Rough figures, taken from calculations and perturbed at random.

Q: What is the approximate DFT-r2SCAN strongest segregation energy for Mo with Ga in solid solution (700 K)? A: -0.7 eV.
At the approximate r2SCAN+rVV10 with HSE06 band edges level, the conduction band discontinuity ΔE_c (positive if higher in SnS2) for a P-3m1 tin disulfide (0001)/Fm-3m tin telluride (100) junction is -0.1 eV.
In approximate DFT-r2SCAN, the change in band lineup (Al0.5Ga0.5As minus GaAs) associated with the Sc-for-Al or Sc-for-Ga substitution at the heterointerface of Al0.5Ga0.5As on (001)-oriented GaAs (1.56 x 10^14 cm^-2) is 0.01 eV.
Next is the C_i–Sc_Si center in 4H-silicon carbide (remark: Sc_Si–C_i(+3) can rearrange into a lower defect; Sc_Si–C_i(+3) may not be converged), where approximate DFT-HSE06 puts the metastable E_CBM - E(3+/2+) at about 2.94 eV.
Within the approximate dielectric-dependent hybrid + spin-orbit coupling approximation, the conduction band discontinuity ΔE_c (positive if higher in β-Al0.75In0.25GaO3) for the junction between β-AlGaO3 and β-Al0.75In0.25GaO3, pseudomorphic on β-Al0.75In0.25GaO3(001) takes the value about -0.49 eV.
Evaluating the ΔE_seg (In0.5Al0.5P bulk → interface) for Te in place of P at the interface of In0.5Al0.5P on In0.5Ga0.5P(001) (1.55×10¹⁴ per cm²) with approximate DFT-HSE06 gives about -0.08 eV.
Approximate DFT-HSE06 puts the pair binding energy (positive if bound) for n-type limit, E_F = E_c for the Va_Si–Mg_Si center in 4H-silicon carbide (P63mc, hexagonal) (remark: Mg_Si–v_Si(-4) may not be converged; Mg_Si–v_Si can rearrange into a lower defect; v_Si(-4) may not be converged; v_Si can rearrange into a lower defect) at -1.9 eV.
System: Si0.5Ge0.5 on Ge(001) with a substitutional Be impurity (Ge or Si site) at the interface (1.55 x 10^14 cm^-2) (remark: the alloy is an ordered stand-in); functional: approximate DFT-HSE06; segregation energy relative to bulk germanium: 0.1 eV.
Within the approximate DFT-r2SCAN approximation, the upper limit of the migration energy for three-dimensional diffusion for B migration by the vacancy mechanism in SiC (P63mc, 4H, on C's site, paired with a vacancy of C, charge -1) takes the value about 4.52 eV.
Applied to Pd migration by the interstitial mechanism in SrTiO3 (I4/mcm, tetragonal, charge +2), approximate DFT-r2SCAN gives the migration barrier for 3D percolation as about 3.24 eV.
According to approximate HSE06 + spin-orbit coupling, the valence band discontinuity ΔE_v (positive if higher in In0.5625Al0.4375As0.5625P0.4375) for the junction between In0.5625Al0.4375As0.5625P0.4375 and In0.875Al0.125P, pseudomorphic on InP(001) equals about 0.07 eV.
Approximate DFT-HSE06 pair binding energy (positive if bound) for neutral defects for the Si_La–Hf_La center in hexagonal lanthana (P-3m1, trigonal) (remark: the host may rearrange around Hf_La–Si_La(0); a level of Hf_La(0) may be missing): about 1.2 eV.
At the approximate DFT-HSE06 level, the metastable E_CBM - E(−/2−) for Sr on Hf's site next to interstitial H in HfO2 (Pca21) is about 0.07 eV.
The approximate HSE06 + spin-orbit coupling data give the conduction band discontinuity ΔE_c (positive if higher in GaAs0.9375P0.0625) for the junction between magnesium sulfide and GaAs0.9375P0.0625, pseudomorphic on GaAs(110) (remark: this method failed a lab check: barrier for electrons) as -0.72 eV.
This section concerns the Pd–vacancy pair moving on the Ni sublattice in Ni (nickel), whose diffusion activation energy in approximate DFT-r2SCAN is about 2.09 eV.
Checked the approximate r2SCAN+rVV10 with HSE06 band edges Schottky barrier to the conduction band for a Fd-3m NdMg2(100) contact on I4/mmm Sr3Ti2O7(001) (remark: this method failed a lab check: a barrier's change between two metals on one substrate; 4f levels left out) and got 0.61 eV.
For reference, the approximate r2SCAN+rVV10 with HSE06 band edges conduction band discontinuity ΔE_c (positive if higher in BiOBr) for monolayer bismuth oxybromide stacked on monolayer In2Se3-tet is about -0.62 eV.
According to approximate DFT-HSE06, the E(−/2−) - E_VBM for the Va_O–Nb_Zr center in monoclinic zirconium dioxide equals 5.33 eV.
